Surrogate-model predictions

Calculations on interstitial selenium (Seᵢ) diffusion in diamond-cubic germanium (Fd3̄m, no. 227) (q = +1) with ML-predicted DFT-r2SCAN yield a migration barrier of 1.04 eV.